Machine-learning estimates, not calculations

Fm-3m HfC(100) on Fm-3m Pt(100) by surrogate r2SCAN+rVV10 => work of interfacial separation 4.07 J/m2
Hf5Te4 (110)/Bi3Se4 (0001) by surrogate r2SCAN+rVV10 => work of interfacial separation 0.84 J/m2
SiS2 (100)/LiO (0001) by surrogate r2SCAN+rVV10 => work of interfacial separation 0.23 J/m2
YB2 (11-20)/Sr2TiO4 (001) by surrogate r2SCAN+rVV10 (remark: this method failed a lab check: work of separation) => work of interfacial separation 1.58 J/m2
Mg (10-10)/Li2S (111) by surrogate r2SCAN+rVV10 (remark: this method failed a lab check: work of separation) => work of interfacial separation 0.36 J/m2
ZrTe5 (010)/BaTe3 (100) by surrogate r2SCAN+rVV10 (remark: this method failed a lab check: work of separation) => work of interfacial separation 0.23 J/m2
I4/mmm Na2HgO2(110) on Fm-3m GeTe(110) by surrogate r2SCAN+rVV10 => work of interfacial separation 0.49 J/m2
I4/mcm Ta2Ni(110) on Cmcm TlI(001) by surrogate r2SCAN+rVV10 (remark: this method failed a lab check: work of separation) => work of interfacial separation 1.58 J/m2
Bi2Al4O9 (001)/Cu3TaSe4 (100) by surrogate r2SCAN+rVV10 => work of interfacial separation 0.61 J/m2
YAlO3 (010) (orthorhombic perovskite type)/Sr (001) interface by surrogate r2SCAN+rVV10 (remark: this method failed a lab check: a work of adhesion's change between two substrates) => work of separation (WoS) 2.38 J/m2
WSi2 (110)/YIr2 (111) by surrogate r2SCAN+rVV10 => work of interfacial separation 3.93 J/m2
Pnna BiTaO4(100) on P63mc ZnO(11-20) by surrogate r2SCAN+rVV10 => work of interfacial separation 1.51 J/m2